# Properties predicted by machine learning for materials that may not exist (not first-principles results)

Formula, Symmetry, Case, Functional, Result
Cs2NaCoH6, No. 164, -, ML-r2SCAN meta-GGA, hole mass 48 m_e
C10H24BrN2NaO5, C2, -, ML-r²SCAN+rVV10, hole mass 14.8 m_e
Na2Y2HfTe4Se2, C2/m, -, ML-r²SCAN+rVV10, hole mass 0.46 m_e
Mg6Mn2Tl2MoCl22, No. 2, -, ML-r²SCAN+U+rVV10, hole mass 8.1 m_e
Mg2Cd3ZnO6, P-3m1, -, ML-r2SCAN meta-GGA, hole mass 1.68 m_e
RbCoF3, Pm-3m, -, ML-r²SCAN+U, hole mass 17.6 m_e
ordered Ba0.5Ca0.5KVO4, No. 2, -, ML-r2SCAN meta-GGA, hole mass 8.4 m_e
Mn14H16Cl2PtS2, No. 2, -, ML-r²SCAN+rVV10, hole mass 6.6 m_e
AlAs3O9, Cc, -, ML-r2SCAN meta-GGA, hole mass 5.2 m_e
ZnAl2Te4, No. 121, carriers: holes, "ML-HSE06 with spin-orbit coupling where it matters, averaged at 300 K, over all directions", mean hole mass in HSE06 0.52 mₑ
MgVSiGeO6, No. 14, -, ML-r²SCAN+U, hole mass 23.1 m_e
ordered Mg0.5Cd0.5Se, No. 156, -, ML-r²SCAN+rVV10, hole mass 1.16 m_e
K4CrSbO6, No. 5, -, ML-r²SCAN+U, hole mass 20.2 m_e
Na2GaAcS4, No. 2, -, ML-r²SCAN+rVV10, hole mass 1.38 m_e
Cs4As2S5, Cm, -, ML-r²SCAN+rVV10, hole mass 5.2 m_e
CsLuGa3BH16, No. 88, -, ML-r2SCAN meta-GGA, hole mass 5.2 m_e